a-SiO2/(Ta,V)O_x/a-HfO2 (Ta:V = 50:50 in the interlayer)
functional: ML-r2SCAN
remark: a learned potential made the glass; this method failed a lab check; the HfO2 is largely crystalline
threshold shift: -0.288 V